Surrogate-model predictions

cubic ZrO$_{2}$ (111) covered by Cu$_{2}$ZnSiS$_{4}$ (010) / ML-r2SCAN+rVV10 / ideal work of separation: 0.74 J m⁻²
Mg (10$\bar{1}$0) covered by Nb$_{2}$Se (100) / ML-r2SCAN+rVV10 / ideal work of separation: 1.45 J m⁻²
P4/mmm NbIr(101) on I4/mmm Pa(110) / ML-r2SCAN+rVV10 / ideal work of separation: 4.31 J m⁻²
P63/mmc Zn(10-10) on P63/m Nb3S4(10-10) / ML-r2SCAN+rVV10 / ideal work of separation: 1.46 J m⁻²